Compound & Symmetry & Functional & Result \\
\hline
Tl(0001) on LiTaO3(11−20) (lithium niobate structure) & - & ML-r2SCAN+rVV10 with HSE06 band edges & electron barrier 0.88 eV \\
KHf₃O₂N₂(112̄0) & P6̄m2 & ML-RPBE & adsorption energy of CH3 by RPBE -0.01 eV \\